Estimates, from a fitted model

Columns: ML-estimated static relative permittivity; ML-estimated nanoindentation hardness [GPa]; ML-estimated Young's modulus [GPa]
Na1.6K0.4MoO4 6.2, 2.74, 60
Rh2SeO6 11, 10.8, 178
Cs2Fe2La2O7 19, 4.10, 86
Ca3Al2S4O14 7.8, 5.5, 87
Sc12SiO20 16, 11.0, 212
Ba2Ho0.99Tm0.01NbCe0.018O6.036 40, 7.7, 209
Ca4ErB3Se10 11, 2.73, 48.1
SrEu6S4O22 11, 5.8, 116
Nd3Lu3Ga2O12 15, 10.3, 186
Sr2SmNbO6 30, 7.0, 172
ordered AlSb0.3As0.7 11, 5.2, 95
Fe5Ag3O9 16, 5.2, 115
Ba2MgS6W 16, 3.59, 74
Ca2CoGe2O7 12, 5.1, 69
Ba2ZnPt2Rh4O13 12, 7.5, 122
Ba3MoO6 30, 4.78, 76
Rb3PCl8 5.7, 0.77, 14.9
Li3.12As0.05P0.95O4 (#62) 5.9, 3.66, 99
Sr3CrNb3O12 23, 7.1, 165
AgNdV2O7 13, 4.74, 81
BaI2O8 9, 2.35, 53
NaNb4GaSn2O14 53, 6.5, 128
Na2CaSe2O8 (#15) 8, 2.14, 58
TiPtO3 23, 8.9, 194
S2O 4.6, 1.44, 15.2
CaCdNb2O7 31, 6.5, 153
FeIF 7.1, 1.85, 39.2
GdSiTaO6 (#62) 21, 8.9, 187
Sc3Ta2N5Se2 37, 9.0, 208
Cs2MoSeO6 9, 1.88, 33.3
P3Pd2F23 3.6, 2.68, 26.8
AgTa0.3Nb0.7O3 310, 5.4, 167